tetragonal IrCuGe₄ (space group #140) by ML-DFT (r2SCAN) -> elastic shear modulus 66 GPa